Nd4Mg2CuTe8 (R3m)
functional: ML-r2SCAN meta-GGA
maximum plasma energy ħω_p: 2.3 eV

Y2GeO5 (C2/c), at 300 K
functional: ML-r2SCAN meta-GGA
lattice thermal conductivity of a polycrystal with 100 nm grains: 2.4 W/(m K)

NiCu3Ge4 (Pm)
functional: ML-r2SCAN meta-GGA
unscreened free-electron (Drude) plasma energy: 6.0 eV

Nd3NiSi3 (C2/m)
functional: ML-r2SCAN meta-GGA
⟨ε_2^inter⟩ (800–2500 nm): 28

SrCu2Rh (R-3m)
functional: ML-r²SCAN+rVV10
D(E_F): 0.51 per eV per atom

LaGaNi (P4/nmm)
functional: ML-r2SCAN meta-GGA
minimum unscreened ħω_p over polarizations: 3.0 eV

K2Te(110)/InN(11-20) interface
functional: ML-r²SCAN+rVV10
dipole-induced potential shift at the interface: -1.6 eV

Ba2UO3 (Immm)
functional: ML-r2SCAN meta-GGA
maximum plasma energy ħω_p: 2.6 eV